Approximate values from a learned model for real and hypothetical materials (not simulated directly)

Ba$_4$AsNTe (Cmcm); ML-r2SCAN and r2SCAN+rVV10; ionic permittivity: 29.1